Estimates, from a fitted model

For each compound: ML-estimated band gap [eV]; ML-estimated nanoindentation hardness [HV]; ML-estimated thermal conductivity [W m⁻¹ K⁻¹]
CsV3Cd3Te11 = 0.52 155 0.51
Cd0.18In0.82Te0.05As0.95 = 0.43 341 5.4
Cs2AgBi0.3Sb0.7Cl6 = 2.67 90 0.387
K2BeC5O12 = 6.73 274 1.61
Cd3HgPS6 = 2.56 195 0.79
Mn0.2SiSb3.8Te4 = 0.50 103 0.69
NiCd4O6S6Br4N6 = 2.99 184 1.38
P4Sr = 1.58 348 1.84
Ba2.94Sr0.06Hf2S7 = 1.57 311 0.90
Al0.12Ga0.38In0.5Sb (F-43m, No. 216) = 0.54 337 4.03
Ag9As7S15 = 2.06 87 0.402
Rb2SnI0.32Br5.68 = 2.48 70 0.51
Gd2ZnS0.8Se3.2 = 2.12 272 1.39
Ga2S2.94O0.06 = 3.04 479 2.34
Ga1.98Tl2Te3Y0.02O = 1.07 137 0.57
BaHf0.92Ti0.08N2 = 2.04 801 3.45